orthorhombic Na2NiSiS4 (space group Fmm2, orthorhombic) was studied in ML-DFT (r2SCAN), where its mean phonon frequency equals 225 cm-1.

monoclinic Tl3V7Co6O28 (space group P2/m, monoclinic) was studied in ML-r2SCAN+U, where its mean phonon frequency equals 382 cm-1.

Within ML-DFT (r2SCAN), monoclinic SrAg(SeY3)2 (space group C2/c, monoclinic) is found to have a mean phonon frequency of 118 cm-1.

Within ML-r2SCAN+U, monoclinic FeTi2NbO8 (space group C2/m, monoclinic) is found to have a mean phonon frequency of 375 cm-1.

Within ML-DFT (r2SCAN), Be5SeS4 (space group P3m1) is found to have a mean phonon frequency of 389 cm-1.

Within ML-DFT (r2SCAN), monoclinic BaMgIn11 (space group C2/m, monoclinic) is found to have a mean phonon frequency of 82 cm-1.

triclinic K2Al2O(VO4)2 (space group P-1, triclinic) was studied in ML-DFT (r2SCAN), where its mean phonon frequency equals 403 cm-1.

Within ML-DFT (r2SCAN), monoclinic Sr2C(PO4)2 (space group C2/m, monoclinic) is found to have a mean phonon frequency of 501 cm-1.

Within ML-r2SCAN+rVV10, Ca3SbN (space group P63/mmc) is found to have a mean phonon frequency of 219 cm-1.

monoclinic MgAsF (space group Pm, monoclinic) was studied in ML-DFT (r2SCAN), where its mean phonon frequency equals 227 cm-1.

Within ML-r2SCAN+rVV10, tetragonal Na6Li6Sb2IBrO4 (space group P-4, tetragonal) is found to have a mean phonon frequency of 245 cm-1.

InNi2Bi2Rh3S5 (space group Pmm2) was studied in ML-r2SCAN+rVV10, where its mean phonon frequency equals 205 cm-1.

Within ML-r2SCAN+rVV10, spinel CdSc2Se4 is found to have a mean phonon frequency of 154 cm-1.

Within ML-DFT (r2SCAN), cubic AuY5S8 (space group F-43m, cubic) is found to have a mean phonon frequency of 184 cm-1.

Within ML-r2SCAN+U, rhombohedral MnZnF6 (space group R-3, rhombohedral) is found to have a mean phonon frequency of 316 cm-1.

Within ML-DFT (r2SCAN), rhombohedral rubidium beryllium borate fluoride (space group R32, rhombohedral) is found to have a mean phonon frequency of 527 cm-1.

trigonal SrSnSeO6 (space group P312, trigonal) was studied in ML-DFT (r2SCAN), where its mean phonon frequency equals 388 cm-1.

monoclinic U2VO6 (space group C2/m, monoclinic) was studied in ML-r2SCAN+rVV10, where its mean phonon frequency equals 323 cm-1.

monoclinic Sr3Se4I2 (space group C2/c, monoclinic) was studied in ML-r2SCAN+rVV10, where its mean phonon frequency equals 108 cm-1.

cubic Co2Ir2O7 (space group Fd-3m, cubic) was studied in ML-r2SCAN+U, where its mean phonon frequency equals 351 cm-1.

Within ML-r2SCAN+U, Bi2CoTeO6 (space group R3) is found to have a mean phonon frequency of 289 cm-1.

GeNb2O6 (space group Cc) was studied in ML-DFT (r2SCAN), where its mean phonon frequency equals 359 cm-1.

Within ML-r2SCAN+U, rhombohedral TiMoF6 (space group R-3, rhombohedral) is found to have a mean phonon frequency of 284 cm-1.

tetragonal SrPt5P (space group P4/mmm, tetragonal) was studied in ML-DFT (r2SCAN), where its mean phonon frequency equals 138 cm-1.

cubic BaW4Pd12 (space group Im-3m, cubic) was studied in ML-r2SCAN+U, where its mean phonon frequency equals 132 cm-1.

Within ML-DFT (r2SCAN), orthorhombic Lu2ZrO5 (space group Cmcm, orthorhombic) is found to have a mean phonon frequency of 332 cm-1.

Within ML-r2SCAN+U, trigonal AcCoTcO6 (space group P312, trigonal) is found to have a mean phonon frequency of 360 cm-1.

Within ML-r2SCAN+rVV10, tetragonal Rb2SmP2S7 (space group P-4, tetragonal) is found to have a mean phonon frequency of 226 cm-1.

Within ML-DFT (r2SCAN), cubic CuZnCr4S8 (space group F-43m, cubic) is found to have a mean phonon frequency of 241 cm-1.

Within ML-DFT (r2SCAN), orthorhombic Cu2MnSiS2Se2 (space group Fmm2, orthorhombic) is found to have a mean phonon frequency of 200 cm-1.

Within ML-DFT (r2SCAN), monoclinic yttrium pentaborate (space group P21/c, monoclinic) is found to have a mean phonon frequency of 659 cm-1.

Within ML-r2SCAN+rVV10, rhombohedral CsAsS2 (space group R-3m, rhombohedral) is found to have a mean phonon frequency of 155 cm-1.